Estimated by a model fitted to DFT

Formula  Functional  Remark  Ideal work of separation [J/m^2]
YMg(100) [Pm-3m] deposited on BaO(100) [Fm-3m]  surrogate r2SCAN+rVV10  this method failed a lab check: work of separation  1.75
Pd(001)/ThO2(111)  surrogate r2SCAN+rVV10  this method failed a lab check: a work of adhesion's change between two substrates  1.37
AuSn(0001) [P6_3/mmc] deposited on LiTl(111) [Pm-3m]  surrogate r2SCAN+rVV10  -  2.08
V2AlC(0001) [P6_3/mmc] deposited on Re(10-11) [P6_3/mmc]  surrogate r2SCAN+rVV10  -  6.65
RbO(001) [Immm] deposited on GeO2(110) [P4_2/mnm]  surrogate r2SCAN+rVV10  -  0.56
CuZn(110)/Li2O(110)  surrogate r2SCAN+rVV10  this method failed a lab check: a work of adhesion's change between two substrates  1.06
TiGa3(001) [I4/mmm] deposited on Nb3Pt(111) [Pm-3n]  surrogate r2SCAN+rVV10  -  3.55
La(001)/Ti-ended Ti2SnC(0001)  surrogate r2SCAN+rVV10  this method has passed no lab check, and failed one on pairs that react  2.51